{"formula": "PbSnO3/CaHfO3 on BaSn0.25Ti0.75O3(001)", "xc": "an ML model of a dielectric-dependent hybrid + spin-orbit coupling", "remark": "this method failed a lab check", "barrier height for holes going from PbSnO3 to CaHfO3 [eV]": 0.8}